Approximate values: calculated results with some random noise added.

Applied to diffusion of interstitial antimony in ordered crystalline InGaZnO4 (q = +5) (remark: In r2SCAN a form with the displaced host atom further from the guest, or the host further rearranged, lies up to 0.8 eV below the lowest compact form; The lowest form's or the saddle's largest moves, in the smaller cell and then in HSE06, add up to over 0.8 Å, so HSE06's value is less sure), approximate r²SCAN gives the migration barrier height along [0 1 0] as about 2.2 eV.
Approximate HSE | the sulfur–carbon complex (S_N–C_Ga) in hexagonal GaN | pairing energy (C_Ga• + S_N• -> (C_Ga–S_N)••, isolated defects minus complex) | about 0.39 eV
When Zn on Ga's site next to interstitial Be in wurtzite GaN (P63mc) is treated with approximate HSE, the pairing energy (neutral pair from neutral constituents, isolated defects minus complex) is 4.2 eV.
As for diffusion of interstitial silicon in zincblende ZnTe (q = +2), the 3D migration energy barrier E_m with approximate r²SCAN comes out at 0.94 eV.
The entry for Be on Ga's site next to a vacancy of As in zinc-blende GaAs (F-43m) (remark: v_As can rearrange into a lower defect) records the approximate HSE pairing energy (Be_Ga′ + V_As• -> (Be_Ga–V_As)×, isolated defects minus complex) as about 0.5 eV.
The entry for diffusion of interstitial molybdenum in hexagonal La2O3 (q = +6) records the approximate r²SCAN migration barrier in the (0 0 1) plane as 1.57 eV.
System: cubic SrTl(100)/wurtzite-stannite Cu2MgSiSe4(010) (remark: this method failed a lab check: work of separation); functional: approximate r²SCAN+rVV10; work of interfacial separation: 1.26 J/m².
The segregation energy relative to bulk silicon for Bi in place of Ge or Si at the interface of Ge on Si(001) (1.69×10¹⁴ per cm²), according to approximate HSE, is about -0.1 eV.
Note on C substituting for As at the In0.25Ga0.75As/GaAs(001) heterointerface (0.78·10¹⁴ at./cm²): dopant energy at the interface relative to that in bulk In0.25Ga0.75As with approximate r²SCAN is about 0.1 eV.
